formula, symmetry, functional, result
SrPd2Nb2, P4/nmm, ML-r²SCAN, C11 148 GPa
tetragonal HgFe2Te4, "P-4, tetragonal", ML-r²SCAN, saturation magnetic polarisation Js 0.000 T